According to ML-GW (G0W0@HSE06), BaY2CuO5 (Pnma) has a predicted electronic band gap of 4.02 eV. At the ML-r2SCAN+rVV10 with HSE06 band edges level, Cu(001)/BaWO$_{4}$(001) (scheelite type) shows an electron barrier height of 1.86 eV. At the ML-r²SCAN level, 85.7WO$_{3}$·14.3Y$_{2}$O$_{3}$ glass (remark: a learned potential made the glass) shows an ε$_{s}$ of 10.9. According to ML-HSE06 + spin-orbit coupling, In0.4375Ga0.5625As/Al0.6875Ga0.3125As0.6875Sb0.3125 on InP(001) (remark: this method failed a lab check) has a valence band discontinuity ΔE$_{v}$ (positive if higher in In$_{0.4375}$Ga$_{0.5625}$As) of 0.00 eV. According to ML-r2SCAN and r2SCAN+rVV10, selenium dibromide (C2/m) has a high-frequency dielectric constant of 6.37. At the ML-HSE06 level, PdH$_{2}$Mo$_{4}$O$_{14}$ (P2$_{1}$/c) shows a high-frequency dielectric constant of 4.27. According to ML-r²SCAN, Sc$_{13}$Ra$_{2}$As$_{15}$O$_{44}$ (I$\bar{4}$3m) has a predicted electronic band gap of 3.76 eV. At the ML-r2SCAN+U on a learned potential's paths level, vacancy-mediated oxygen self-diffusion in tungsten dioxide (P4$_{2}$/mnm) (path: the easiest) shows a barrier height for migration of 1.66 eV. At the ML-HSE06 level, a sodium vacancy (V$_{Na}$) in sodium peroxide (P6$_{3}$/mmc) (remark: further charges may be stable) shows an acceptor ionization energy (0/−1) of 0.97 eV. At the ML-r²SCAN level, AlZr3SnSiSe3 (Pmn21) shows an incompressibility of 106 GPa. According to ML-HSE06 + spin-orbit coupling, Ge0.875Sn0.125/In0.1875Ga0.8125As0.75P0.25 on GaAs(001) (remark: this method failed a lab check) has a valence band discontinuity ΔE$_{v}$ (positive if higher in Ge$_{0.875}$Sn$_{0.125}$) of 0.87 eV. According to ML-r²SCAN, Ca$_{2}$SiO$_{3}$Cl$_{2}$(112) surface (I4/m) has an ionisation energy of 6.42 eV.